Values estimated by a neural network (not calculations):

Within ML-r2SCAN meta-GGA, VFe8Mo4 (space group R-3m) is found to have a mean sound speed of 3.72 km/s.
Within ML-r2SCAN meta-GGA, tetragonal Ir$_{2}$TiAg$_{3}$ (space group P4/mmm) is found to have a mean sound speed of 2.38 km/s.
Within ML-r2SCAN meta-GGA, trigonal ThCu$_{2}$PtSe$_{2}$S$_{4}$ (space group P3m1) is found to have a mean sound speed of 1.95 km/s.
Within ML-r²SCAN+rVV10, orthorhombic Cs$_{3}$Cu$_{2}$Br$_{5}$ (space group Pnma) is found to have a mean sound speed of 1.36 km/s.
tetragonal V$_{8}$Ge (space group I4/mmm) was studied in ML-r2SCAN meta-GGA, where its mean sound speed equals 3.38 km/s.
Within ML-r2SCAN meta-GGA, ZrGeRh (space group P4/nmm) is found to have a mean sound speed of 3.33 km/s.
tetragonal Zr$_{6}$MnAu (space group I4/mmm) was studied in ML-r2SCAN meta-GGA, where its mean sound speed equals 2.43 km/s.
Within ML-r2SCAN meta-GGA, the Y-Ni-Ir-Al compound Y₂NiIrAl (space group Imm2, no. 44) is found to have a mean sound speed of 2.54 km/s.
Ti6MoBi2 (space group P-62m) was studied in ML-r2SCAN meta-GGA, where its mean sound speed equals 2.65 km/s.
Within ML-r2SCAN meta-GGA, orthorhombic Ho$_{6}$Pd$_{2}$Ga (space group Immm) is found to have a mean sound speed of 1.90 km/s.
Within ML-r²SCAN+rVV10, rhombohedral MnZr$_{3}$Se$_{8}$ (space group R$\bar{3}$m) is found to have a mean sound speed of 1.85 km/s.
Within ML-r2SCAN meta-GGA, monoclinic Sr$_{3}$Ca$_{3}$Y$_{2}$In$_{2}$Pd$_{5}$ (space group C2/m) is found to have a mean sound speed of 1.92 km/s.
Within ML-r²SCAN+U, NiGa2WO6 (space group C2/c) is found to have a mean sound speed of 3.44 km/s.
Within ML-r²SCAN+rVV10, Rb2AgI3 (space group Pnma) is found to have a mean sound speed of 1.37 km/s.
rhombohedral Cu$_{3}$Pt$_{4}$ (space group R$\bar{3}$m) was studied in ML-r2SCAN meta-GGA, where its mean sound speed equals 2.46 km/s.
Within ML-r2SCAN meta-GGA, monoclinic Mg$_{2}$Si$_{3}$O$_{8}$ (space group C2/m) is found to have a mean sound speed of 5.65 km/s.